Estimates, from a fitted model

For each compound: ML-estimated band gap [eV]; ML-estimated thermal conductivity k [W/(m K)]
CsBrO2F2 is 4.95 0.61
LiZnPSe4 is 2.42 1.95
niobium lithium tungsten oxide (Nb3LiW2O12) is 1.47 2.51
InP0.86Sb0.14 (F-43m, No. 216) is 1.01 11.6
Ti0.06Nb3.94N3Cl11 is 1.92 1.50
P21/m Ti3CuO7 is 2.23 3.13
Li3WBrO4 is 4.89 1.81
K3SbTe2S is 1.81 0.62
SrAl2S4 is 4.96 2.29
Ti3Sn2Cd9Te19 is 0.66 0.67
rubidium phosphide (RbP8) (Fddd, No. 70) is 1.62 3.14
Ba0.75Cd0.25Ag2GeS4 (I222, No. 23) is 2.01 0.466
lanthanum aluminum cadmium telluride (La3AlCdTe7) is 1.46 0.63
Al2CuPSe2 is 2.40 3.82
Y(LiTe)3 is 1.81 1.52
calcium indium gallium sulfide (CaIn0.1Ga1.9S4) is 3.67 1.84
HoFe0.61Cr0.39O3 is 1.89 3.34
K0.98Rb0.02YTe2O6 is 3.74 1.39
potassium silver tin telluride (K6Ag2Sn3Te10) is 1.07 0.435
BeSiP2 is 2.02 65
F4Ge9O16P3Yb is 3.45 2.98
PdSnC5Cl3O5 is 3.48 1.71
Rb0.02Cs0.98NdMnSe3 is 1.91 0.88
PrFe0.8Co0.2AsO is 0.24 2.43
tantalum copper oxide (Ta3CuO8) is 2.22 2.85
yttrium holmium telluride (Y1.8Ho0.2Te3) is 0.84 1.04
Ba2GeB4O10 is 5.23 2.24
Rb2Cr4O7 is 2.34 4.06
Hf1.3Ti0.7O4 is 3.60 3.93
Pb0.55Ge0.45Se is 0.75 0.61
Bi1.99La0.01O3 is 2.88 1.20
BaLiEu3B14O27 is 3.30 5.2